# Output of a DFT surrogate for possibly hypothetical materials (not first-principles results)

When substitutional Sr on the La site ($\mathrm{Sr_{La}}$) in Ba$_{2}$LaO$_{6}$Sb [R$\bar{3}$] is calculated with ML-r2SCAN with HSE06 band edges (remark: further charges may be stable), the acceptor ionization energy (0/1-) is 0.89 eV.

When substitutional Cr on the Sb site ($\mathrm{Cr_{Sb}}$) in LaO$_{6}$SbW [P$\bar{1}$] is calculated with ML-DFT-HSE06 (remark: further charges may be stable), the acceptor ionization energy (0/1-) is 2.62 eV.